AsCe₂O₂ (P3̄m1, no. 164) by ML-r²SCAN → predicted E_gap 0.00 eV
AlInKTe₄Tl (P4/nbm, no. 125) by ML-r2SCAN+rVV10 → predicted E_gap 1.20 eV
Ti2CTe (P63/mmc) by ML-GGA-PBEsol → predicted E_gap 0.00 eV
CsH₈N₃ (Pc, no. 7) by ML-r2SCAN+rVV10 → predicted E_gap 3.24 eV